Estimated by a model fitted to DFT

bcc Li(110)/fcc Al(100) stack | ML-estimated r2SCAN+rVV10 | work of separation per unit area 1.8 J/m²
Fd-3m HfW2(110) on Pm-3m Ba3SnO(100) | ML-estimated r2SCAN+rVV10 | work of separation per unit area 2.3 J/m²
bcc V(110)/B2 TiTc(111) stack | ML-estimated r2SCAN+rVV10 | work of separation per unit area 5.5 J/m²
orthorhombic AuSn4(010)/cubic LaPd3(100) stack | ML-estimated r2SCAN+rVV10 | work of separation per unit area 2.8 J/m²
C2/m TaAs2(20-1) on R-3m NaInSe2(11-20) | ML-estimated r2SCAN+rVV10 (remark: this method failed a lab check: work of separation) | work of separation per unit area 0.8 J/m²
tetragonal Cu2CdSnS4(001)/cubic SrTiO3(100) stack | ML-estimated r2SCAN+rVV10 | work of separation per unit area 0.8 J/m²
Cmcm Nb2B3(010) on P-3m1 HfSe2(0001) | ML-estimated r2SCAN+rVV10 (remark: this method failed a lab check: work of separation) | work of separation per unit area 1.6 J/m²
fcc Cu(110)/rhombohedral RbLaSe2(0001) stack | ML-estimated r2SCAN+rVV10 (remark: this method failed a lab check: work of separation) | work of separation per unit area 0.3 J/m²
trigonal Zr5Te6(11-20)/α-V2C(110) stack | ML-estimated r2SCAN+rVV10 | work of separation per unit area 3 J/m²
P6/mmm BaAg5(0001) on P-3m1 Pd3P2S8(0001) | ML-estimated r2SCAN+rVV10 (remark: this method failed a lab check: work of separation) | work of separation per unit area 0.6 J/m²
tetragonal Ba2TiSi2O8(100)/orthorhombic GeS(100) stack | ML-estimated r2SCAN+rVV10 | work of separation per unit area 0.5 J/m²
cubic BAs(110)/tetragonal BaAu2O4(112) stack | ML-estimated r2SCAN+rVV10 | work of separation per unit area 3 J/m²
hexagonal TaB2(0001)/rhombohedral B6As(0001) stack | ML-estimated r2SCAN+rVV10 (remark: this method failed a lab check: work of separation) | work of separation per unit area 4.8 J/m²
Pnnm CuSe2(010) on R-3c Fe2O3(01-12) | ML-estimated r2SCAN+rVV10 (remark: this method failed a lab check: work of separation) | work of separation per unit area 0.6 J/m²
CuPd(110)/BaO-terminated BaZrO3(001) (cubic perovskite type) | ML-estimated r2SCAN+rVV10 (remark: this method failed a lab check: a work of adhesion's change between two substrates) | interface separation energy 1 J/m²
I41/amd ZrSiO4(110) on R-3m BaSiF6(11-20) | ML-estimated r2SCAN+rVV10 | work of separation per unit area 0.3 J/m²
Pnma TiSi(110) on Fm-3m BaF2(110) | ML-estimated r2SCAN+rVV10 (remark: this method failed a lab check: work of separation) | work of separation per unit area 0.7 J/m²
tetragonal HgCdTe2(112) [zincblende (110)]/cubic MgS(100) stack | ML-estimated r2SCAN+rVV10 | work of separation per unit area 0.2 J/m²
Ir(111) on YOF(0001) (rhombohedral oxyfluoride structure) | ML-estimated r2SCAN+rVV10 (remark: this method failed a lab check: a work of adhesion's change between two substrates) | interface separation energy 0.5 J/m²
α-Ga(111)/fcc Co(111) stack | ML-estimated r2SCAN+rVV10 | work of separation per unit area 3.2 J/m²
L12 Ni3Si(110)/zinc-blende BeTe(110) stack | ML-estimated r2SCAN+rVV10 (remark: this method failed a lab check: work of separation) | work of separation per unit area 2.1 J/m²
CsCl-type TbZn(110)/orthorhombic Nb3B4(101) stack | ML-estimated r2SCAN+rVV10 | work of separation per unit area 3.5 J/m²
P63/mmc Ti3Al(0001) on I41/amd YPO4(110) | ML-estimated r2SCAN+rVV10 (remark: this method failed a lab check: work of separation) | work of separation per unit area 1.8 J/m²
Fm-3m Rh2P(110) on F-43m GaSb(110) | ML-estimated r2SCAN+rVV10 (remark: this method failed a lab check: work of separation) | work of separation per unit area 1.9 J/m²
fcc Rh(100)/hexagonal Sm(0001) stack | ML-estimated r2SCAN+rVV10 | work of separation per unit area 4.7 J/m²
cubic Mo3Ge(100)/monoclinic TaAs2(20-1) stack | ML-estimated r2SCAN+rVV10 | work of separation per unit area 3.2 J/m²
monoclinic Y2Si2O7(110)/chalcopyrite CuBS2(101) stack | ML-estimated r2SCAN+rVV10 | work of separation per unit area 1 J/m²
Im-3m Fe(110) on Fm-3m ZrN(100) | ML-estimated r2SCAN+rVV10 | work of separation per unit area 2.7 J/m²
L12 ThRh3(111)/hexagonal WC(10-10) stack | ML-estimated r2SCAN+rVV10 | work of separation per unit area 4.2 J/m²
Fm-3m Na2Se(110) on F-43m TiNiSn(110) | ML-estimated r2SCAN+rVV10 | work of separation per unit area 1.1 J/m²
cubic LiZn(111)/hexagonal Nb2AlC(0001) stack | ML-estimated r2SCAN+rVV10 | work of separation per unit area 2.6 J/m²
rhombohedral Ni3Se2(10-11)/cubic InAs(110) stack | ML-estimated r2SCAN+rVV10 (remark: this method failed a lab check: work of separation) | work of separation per unit area 0.8 J/m²